| crystal | symmetry | theory | conduction-band effective mass [m₀] |
|---|---|---|---|
| CaFeSi4S10 | #130 | ML-r2SCAN+U | 9.2 |
| C21H40N8O11 | #1 | ML-r2SCAN+rVV10 | 14.1 |
| Na2RhCuH6 | P-3m1 | ML-r²SCAN | 0.51 |
| La12Nd5Bi15O48 | Pm | ML-r2SCAN+U | 0.70 |
| MgZnBe2Te4 | C2221 | ML-r2SCAN+rVV10 | 0.40 |
| SiIBr3 | #9 | ML-r2SCAN+rVV10 | 1.21 |
| cobalt sulfarsenide | #14 | ML-r²SCAN | 1.61 |
| CoAtI | Cm | ML-r2SCAN+rVV10 | 7.7 |